Surrogate-model predictions

Pm-3m PdCu3(110) on Pm-3m HoMg(100) | surrogate r²SCAN+rVV10 | ideal work of separation 3.42 J/m^2
film of TmIn3 (110) on Ir3Si (101) | surrogate r²SCAN+rVV10 | ideal work of separation 3.33 J/m^2
film of Mo3Si (100) on Na2HgO2 (001) | surrogate r²SCAN+rVV10 (remark: this method failed a lab check: work of separation) | ideal work of separation 2.04 J/m^2
film of NdZn (110) on Ba3MgNb2O9 (11-20) | surrogate r²SCAN+rVV10 (remark: this method failed a lab check: work of separation) | ideal work of separation 1.37 J/m^2
Ce (001) deposited on Sn-ended 211 MAX-structured Ti2SnC (0001) | surrogate r²SCAN+rVV10 (remark: this method has passed no lab check, and failed one on pairs that react) | ideal work of separation 2.81 J/m^2
film of ScGe2 (010) on GeSe (100) | surrogate r²SCAN+rVV10 (remark: this method failed a lab check: work of separation) | ideal work of separation 1.47 J/m^2
P63/mmc Ti2AlN(0001) on Pm-3m NiAl(111) | surrogate r²SCAN+rVV10 | ideal work of separation 4.5 J/m^2
film of HfB2 (10-11) on NiAl (110) | surrogate r²SCAN+rVV10 | ideal work of separation 3.17 J/m^2
film of Ba2Nb5O9 (001) on ZnTe (110) | surrogate r²SCAN+rVV10 (remark: this method failed a lab check: work of separation) | ideal work of separation 0.68 J/m^2
film of Cs (100) on TbHg (111) | surrogate r²SCAN+rVV10 | ideal work of separation 0.69 J/m^2
film of ScSi (010) on TiS3 (10-1) | surrogate r²SCAN+rVV10 (remark: this method failed a lab check: work of separation) | ideal work of separation 1.68 J/m^2
film of Cu15Si4 (100) on Ta2Se (001) | surrogate r²SCAN+rVV10 | ideal work of separation 0.79 J/m^2
film of PdHg (101) on Cu2HgSiS4 (010) | surrogate r²SCAN+rVV10 (remark: this method failed a lab check: work of separation) | ideal work of separation 0.82 J/m^2
I4/mmm In(001) on I4/mcm Zr2Si(001) | surrogate r²SCAN+rVV10 | ideal work of separation 2.6 J/m^2
Pmn21 AgCd2GaS4(100) on Pnnm CaBr2(010) | surrogate r²SCAN+rVV10 | ideal work of separation 0.43 J/m^2
Fm-3m CoSi2(110) on Fm-3m KCl(110) | surrogate r²SCAN+rVV10 (remark: this method failed a lab check: work of separation) | ideal work of separation 0.45 J/m^2
Re (0001) deposited on MnP-structured NiSi (011) | surrogate r²SCAN+rVV10 (remark: this method has passed no lab check, and failed one on pairs that react) | ideal work of separation 4.07 J/m^2
film of MgCu2 (110) on NaCl (110) | surrogate r²SCAN+rVV10 (remark: this method failed a lab check: work of separation) | ideal work of separation 0.62 J/m^2
film of LaB6 (111) on Ba2PbO4 (001) | surrogate r²SCAN+rVV10 (remark: this method failed a lab check: work of separation) | ideal work of separation 1.2 J/m^2
film of hexagonal C (0001) on Re (0001) | surrogate r²SCAN+rVV10 | ideal work of separation 0.73 J/m^2
film of Nb3B2 (100) on TaP (101) | surrogate r²SCAN+rVV10 | ideal work of separation 4.78 J/m^2
film of Sm (0001) on Zr2Ni (101) | surrogate r²SCAN+rVV10 | ideal work of separation 2.76 J/m^2
Fm-3m PbSe(111) on P-3m1 CaCd2As2(0001) | surrogate r²SCAN+rVV10 | ideal work of separation 0.65 J/m^2
film of BaCu2O2 (100) on CaNb2O4 (010) | surrogate r²SCAN+rVV10 | ideal work of separation 1.22 J/m^2
film of NbSe2 (0001) on UO3 (100) | surrogate r²SCAN+rVV10 (remark: this method failed a lab check: work of separation) | ideal work of separation 0.29 J/m^2
Zn (0001) deposited on rutile-structured OsO2 (110) | surrogate r²SCAN+rVV10 (remark: this method has passed no lab check, and failed one on pairs that react) | ideal work of separation 1.54 J/m^2
film of LuMg (100) on Na (110) | surrogate r²SCAN+rVV10 | ideal work of separation 0.94 J/m^2
Pm-3m Ti3AlN(110) on F-43m BeTe(110) | surrogate r²SCAN+rVV10 (remark: this method failed a lab check: work of separation) | ideal work of separation 2.11 J/m^2
film of cubic CdSe (111)A on Li2O (111) | surrogate r²SCAN+rVV10 | ideal work of separation 0.38 J/m^2
P-6m2 MoC(10-10) on R-3m AgScO2(01-12) | surrogate r²SCAN+rVV10 (remark: this method failed a lab check: work of separation) | ideal work of separation 1.49 J/m^2
film of Cu2CdGeSe4 (001) on LaYO3 (100) | surrogate r²SCAN+rVV10 | ideal work of separation 0.77 J/m^2
film of Cs (110) on ZnTe (110) | surrogate r²SCAN+rVV10 (remark: this method failed a lab check: work of separation) | ideal work of separation 0.48 J/m^2